Rough figures, taken from calculations and perturbed at random.

At the approximate r2SCAN (VASP, relaxed) level, the segregation energy E$_{seg}$ from the bulk for As in a void of the film (site 3, with 3 Ti, 3 Ge and 1 Si as neighbours) at a contact of amorphous Ti0.62(Si,Ge)0.38 on Si0.5Ge0.5, sample 1 is -1.2 eV.
Evaluating the binding energy E$_b$ (neutral defects, isolated defects minus complex) for a defect pair of an O monovacancy and a P atom occupying a Ge lattice site in quartz-type germanium dioxide (remark: P_Ge–v_O(0) is lower with its parts further apart) with approximate HSE06 gives -0.6 eV.
For Mn migration by the interstitial mechanism in HfO2 (Pca21, polar orthorhombic, charge 0, unpaired electrons: 1) (remark: If the spin changes on the way, to 3 unpaired electrons, the barrier in r2SCAN could be as low as 1.61 eV; If the spin changes on the way, to 3 unpaired electrons, the barrier in HSE06 could be as low as 1.47 eV), approximate HSE06 gives the [0 0 1] migration barrier as about 2.60 eV.
Density functional theory with approximate r2SCAN with HSE06 band edges puts the φ$_{Bn}$ for the 3C-SiC(001)/ScAu interface (remark: this method failed its lab check) at about 0.16 eV.
Based on approximate r²SCAN, the interfacial segregation energy (Ge bulk reference) for the H interstitial at the interface between Ge and the Si(111) substrate (1.95×10¹⁴/cm²) is estimated at -0.06 eV.
Result for a (10-13) grain boundary in Ru with S in hole 1, approximate HSE06 (Ansatz, on a learned potential's structure, mesh ang: 24) level, per-defect segregation energy: about -1.1 eV.
For As migration by the interstitial mechanism in GeO2 (P3121, α-quartz, charge -1), the migration barrier ΔE$_m$ in all three dimensions (upper limit) expected from approximate r²SCAN is about 2.06 eV.
Note on interstitial Ru ($\mathrm{Ru_{i}}$) diffusion in zircon-type hafnium silicate (charge state +2) (remark: At the highest saddle the closed shell isn't the lowest electronic state; If the spin changes on the way, to 2 unpaired electrons, the barrier in r2SCAN could be as low as 1.84 eV; If the spin changes on the way, to 2 unpaired electrons, the barrier in HSE06 could be as low as 1.96 eV): [0 0 1] migration barrier with approximate HSE06 is 2.32 eV.
Within approximate HSE06, the binding energy E$_b$ (neutral defects, isolated defects minus complex) for interstitial H next to interstitial H in BN (F-43m) comes to 3.7 eV.
Property: [0 0 1] migration barrier; system: interstitial Br ($\mathrm{Br_{i}}$) diffusion in β-silicon nitride (charge state +1); approximate r²SCAN value: 0.1 eV.
The predicted conduction band lineup (WTeSe measured from PdS$_2$) for WTeSe on PdS2, using approximate r2SCAN+rVV10 with HSE06 band edges, is 0.41 eV.
With the approximate r²SCAN functional, the (2−/−) charge transition level above the VBM for As on Te's site next to As on Te's site in zinc-blende CdTe (F-43m) (remark: a lower state of As_Te–As_Te(-1) may be missing) works out to about 0.9 eV.
